Properties predicted by machine learning for materials that may not exist (not first-principles results):

Calculations on non-crystalline Sb-Se (46 at.% Se, balance Sb) with ML-r²SCAN+D3 (remark: a learned potential made the glass) yield a formation energy of -0.11 eV/atom.
With ML-r²SCAN+rVV10, we obtain for Al9AsSSb6Te8 (space group P1) (at 300 K) an isotopically pure lattice thermal conductivity of 5.1 W/(m K).
With ML-r²SCAN, we obtain for AgBaCuMg9 (space group Pnma) a shear modulus of 20.4 GPa.
Calculations on amorphous Ga82Hf18 oxynitride with 41% N with ML-r²SCAN with HSE06's shift (remark: a learned potential made the glass; this method failed a lab check) yield a predicted Tauc gap of 3.09 eV.
Calculations on Ca2Cu2MgSe5 (space group Pnnm) with ML-r²SCAN+rVV10 yield a bulk modulus of 56 GPa.
Calculations on non-crystalline As-Se-Sb (26 at.% Se and 17 at.% Sb, balance As) with ML-r²SCAN+rVV10 (remark: a learned potential made the glass) yield a formation energy of 0.04 eV/atom.
Calculations on Ti2Pt3Au2 (space group P-1) with ML-r²SCAN yield a plasma frequency of 2.97 eV.
Calculations on bilayer HfTe3 with ML-r²SCAN+rVV10 (remark: this method failed a lab check) yield a work of separation of 0.381 J/m².
With ML-r²SCAN+rVV10, we obtain for non-crystalline indium silicon sodium oxide (Si/(In+Si+Na) = 0.42, Na/(In+Si+Na) = 0.16) (remark: a learned potential made the glass) a formation energy of -2.40 eV/atom.
With ML-HSE06 on a learned potential's paths, we obtain for Al migration by the vacancy mechanism in Al4SbAs3 (space group P-43m) (charge: 3, path: the easiest) a migration barrier of 1.62 eV.
Calculations on an As2BeO6(103) slab (space group P42/mnm) with ML-r²SCAN yield a surface energy of 0.95 J/m2.
With ML-r²SCAN, we obtain for neutral Vac_O in Na2GeO3 (sodium metagermanate) (space group Cmc21) (O-rich) a defect formation energy of 3.68 eV.
With ML-r²SCAN, we obtain for AgAl18Sc3Zn2 (space group Pmmm) a bulk modulus of 92 GPa.
With ML-r²SCAN, we obtain for β-scandium oxide hydroxide an electronic permittivity of 3.80.
With ML-r²SCAN with HSE06's shift, we obtain for non-crystalline boron tin titanium oxide (Sn/(B+Sn+Ti) = 0.31, Ti/(B+Sn+Ti) = 0.13) (remark: a learned potential made the glass; this method failed a lab check) a predicted Tauc gap of 4.15 eV.
Calculations on Al4NTe3 (space group P2/m) with ML-r²SCAN yield a bulk modulus of 25.0 GPa.